Machine-learning estimates, not calculations

## orthorhombic YF₃ [Pnma], Bᵢ migration, triply positive
ML-predicted r2SCAN meta-GGA results
migration barrier: 1.07 eV

## ZnGaInO₄ [P2/m], pair made of barium on the indium site and magnesium on the zinc site (Ba_{In}–Mg_{Zn}), long-range-ordered alloy
ML-estimated HSE06 hybrid DFT results
E_bind (energy cost of separating the pair) for Ba_{In}• + Mg_{Zn}× → (Ba_{In}-Mg_{Zn})•: 0.08 eV

## InP, pair made of iron on the indium site and interstitial chlorine (Fe_{In}–Clᵢ)
ML-predicted HSE06 hybrid DFT results
E_bind (energy cost of separating the pair) for Fe_{In}× + Clᵢ• → (Fe_{In}-Clᵢ)•: 0.51 eV

## AlN, pair made of calcium on the aluminum site and scandium on the aluminum site (Ca_{Al}–Sc_{Al})
surrogate HSE06 hybrid DFT results
E_bind (energy cost of separating the pair) for neutral pair from neutral constituents: 0.01 eV

## ordered Hf₀.₅Zr₀.₅O₂ [Pc], pair made of tantalum on the zirconium site and yttrium on the hafnium site (Ta_{Zr}–Y_{Hf}), long-range-ordered alloy
ML-estimated HSE06 hybrid DFT results
remark: shallow levels aren't counted
trap level E_t − E_v (+/0): 0.45 eV

## anatase (TiO₂), pair made of arsenic on the titanium site and gallium on the titanium site (As_{Ti}–Ga_{Ti})
ML-predicted HSE06 hybrid DFT results
E_bind (energy cost of separating the pair) for neutral pair from neutral constituents: 3.04 eV

## baddeleyite-type HfO₂, pair made of phosphorus on the hafnium site and tantalum on the hafnium site (P_{Hf}–Ta_{Hf})
surrogate HSE06 hybrid DFT results
remark: shallow levels aren't counted
trap level E_t − E_v (2−/3−): 5.12 eV

## zincblende BAs [F-43m], lanthanum–vacancy pair moving on the boron sublattice, singly positive
estimated r2SCAN meta-GGA results
migration barrier: 4.19 eV

## tetragonal SnO, pair made of carbon on the oxygen site and fluorine on the oxygen site (C_{O}–F_{O})
ML-predicted HSE06 hybrid DFT results
E_bind (energy cost of separating the pair) for neutral pair from neutral constituents: 0.11 eV

## tetragonal TiSrO₃ [I4/mcm], pair made of rhenium on the strontium site and tantalum on the titanium site (Re_{Sr}–Ta_{Ti})
estimated HSE06 hybrid DFT results
remark: shallow levels aren't counted
trap level E_t − E_v (4+/3+): 1.78 eV

## cubic Sc₂O₃ [Ia-3], pair made of aluminum on the scandium site and titanium on the scandium site (Al_{Sc}–Ti_{Sc})
surrogate HSE06 hybrid DFT results
E_bind (energy cost of separating the pair) for Al_{Sc}× + Ti_{Sc}• → (Al_{Sc}-Ti_{Sc})•: 0.14 eV

## 2H-MoS2 [P63/mmc], Hf on Mo's site next to interstitial Mo
ML-HSE06 hybrid DFT results
E_bind (energy cost of separating the pair) for Hf_{Mo}′′ + Moᵢ•• → (Hf_{Mo}-Moᵢ)×: 2.17 eV

## monoclinic Ga₂O₃, pair made of arsenic on the oxygen site and interstitial gallium (As_{O}–Gaᵢ)
ML-estimated HSE06 hybrid DFT results
E_bind (energy cost of separating the pair) for neutral pair from neutral constituents: 2.7 eV

## ZrSiO₄ [I4₁/amd], pair made of chlorine on the oxygen site and interstitial potassium (Cl_{O}–Kᵢ)
estimated HSE06 hybrid DFT results
remark: shallow levels aren't counted
trap level E_t − E_v (2+/0): 5.12 eV

## C [Fd-3m], Cd migration by the vacancy mechanism, diamond-cubic, on C's site, paired with a vacancy of C, charge -4
ML-r2SCAN meta-GGA results
migration barrier: 8.49 eV

## zincblende Si₀.₅Ge₀.₅, pair made of gold on the silicon site and a germanium-site vacancy (Au_{Si}–V_{Ge}), long-range-ordered alloy
ML-HSE06 hybrid DFT results
remark: shallow levels aren't counted
trap level E_t − E_v (−/2−): 0.78 eV